Values estimated by a neural network for known or invented materials.

a-As12Te22Se66 was studied in ML-DFT-r2SCAN (remark: a learned potential made the glass), where its static dielectric constant equals 15.5. Within ML-DFT-r2SCAN, a-Ge41Se44S15 (remark: a learned potential made the glass) is found to have a static dielectric constant of 12.8. Within ML-DFT-r2SCAN, a-(HfO2)0.788(Sc2O3)0.158(Al2O3)0.055 (remark: a learned potential made the glass) is found to have a static dielectric constant of 18.7. Within ML-DFT-r2SCAN, a-(ZnO)0.33(SiO2)0.273(Ga2O3)0.136(WO3)0.261 (remark: a learned potential made the glass) is found to have a static dielectric constant of 8.5. a-(HfO2)0.49(TiO2)0.36(BaO)0.15 was studied in ML-DFT-r2SCAN (remark: a learned potential made the glass), where its static dielectric constant equals 19.5. Within ML-DFT-r2SCAN, a-(Ga2O3)0.65(In2O3)0.35 (remark: a learned potential made the glass) is found to have a static dielectric constant of 13.1. a-(Nb2O5)0.408(TiO2)0.592 was studied in ML-DFT-r2SCAN (remark: a learned potential made the glass), where its static dielectric constant equals 27.4. a-(HfO2)0.529(Al2O3)0.221(Lu2O3)0.169(La2O3)0.081 was studied in ML-DFT-r2SCAN (remark: a learned potential made the glass), where its static dielectric constant equals 15.7. Within ML-DFT-r2SCAN, amorphous Ti58Sr26Al9B7 oxide (remark: a learned potential made the glass) is found to have a static dielectric constant of 18.0. a-(La2O3)0.55(BaO)0.45 was studied in ML-DFT-r2SCAN (remark: a learned potential made the glass), where its static dielectric constant equals 22.4. Within ML-DFT-r2SCAN, a-Te0.62Sr0.29Si0.09O0.802N0.605 (remark: a learned potential made the glass) is found to have a static dielectric constant of 16.2. Within ML-DFT-r2SCAN, a-Sn6As9S85 (remark: a learned potential made the glass) is found to have a static dielectric constant of 6.50. Within ML-DFT-r2SCAN, a-(SiO2)0.72(MgO)0.16(BaO)0.12 (remark: a learned potential made the glass) is found to have a static dielectric constant of 6.18. Within ML-DFT-r2SCAN, a-(ZrO2)0.81(SiO2)0.13(ZnO)0.06 (remark: a learned potential made the glass) is found to have a static dielectric constant of 20.4. Within ML-DFT-r2SCAN, a-(HfO2)0.58(GeO2)0.42 (remark: a learned potential made the glass) is found to have a static dielectric constant of 13.4. amorphous Se84La16 oxide was studied in ML-DFT-r2SCAN (remark: a learned potential made the glass), where its static dielectric constant equals 10.6. Within ML-DFT-r2SCAN, a-(GeO2)0.549(TiO2)0.238(TeO2)0.176(Al2O3)0.036 (remark: a learned potential made the glass) is found to have a static dielectric constant of 10.6. amorphous B52Ge48 oxide was studied in ML-DFT-r2SCAN (remark: a learned potential made the glass), where its static dielectric constant equals 4.52. Within ML-DFT-r2SCAN, amorphous Si16Sb16Te37Se31 (remark: a learned potential made the glass) is found to have a static dielectric constant of 16.6. a-(HfO2)0.77(MgO)0.23 was studied in ML-DFT-r2SCAN (remark: a learned potential made the glass), where its static dielectric constant equals 17.9. amorphous Zr22Sb78 was studied in ML-DFT-r2SCAN (remark: a learned potential made the glass), where its static dielectric constant equals 25.9. Within ML-DFT-r2SCAN, amorphous Ta82Y18 oxide (remark: a learned potential made the glass) is found to have a static dielectric constant of 18.7. Within ML-DFT-r2SCAN, a-Si68N32 (at.%, ρ = 2.586 g/cm³) (remark: a learned potential made the glass) is found to have a static dielectric constant of 14.0. a-(TiO2)0.78(CaO)0.12(ZrO2)0.1 was studied in ML-DFT-r2SCAN (remark: a learned potential made the glass), where its static dielectric constant equals 28.3.